Formula; Space group; Theory; Formation energy [eV/atom]
SiPS3; P-31m, no. 162; ML-DFT-r2SCAN; -0.43
C12H8Cl6O2; P-1, no. 2; ML-r²SCAN+rVV10; -0.23
Sr2ZrNbO6; C2/m; ML-DFT-r2SCAN; -3.32
RbLiSe; P4/nmm; ML-r²SCAN+rVV10; -1.40
Cr4CoPt9W10; Cmmm; ML-DFT-r2SCAN; -0.18
Pd2Sn; Pnma; ML-DFT-r2SCAN; -0.53
ReAs4; Pbca; ML-DFT-r2SCAN; -0.10
La4Si2Sn5; I-4m2; ML-DFT-r2SCAN; -0.69
ScNi4H4; I4/m, no. 87; ML-DFT-r2SCAN; -0.24
PtGeO4; Cmmm, no. 65; ML-DFT-r2SCAN; -1.19
CrTa7Ti8C16; P-1, no. 2; ML-DFT-r2SCAN; -0.80
Ca6Mn2Ag; Pm, no. 6; ML-DFT-r2SCAN; 0.02
La12YNb21Al3Ga3; Cmce, no. 64; ML-DFT-r2SCAN; -0.11
Mg3RhAu; Cmcm, no. 63; ML-DFT-r2SCAN; -0.49
Sr5Ir2Bi; R3m, no. 160; ML-DFT-r2SCAN; -0.46
ZrNb3S6; P6322; ML-DFT-r2SCAN; -1.50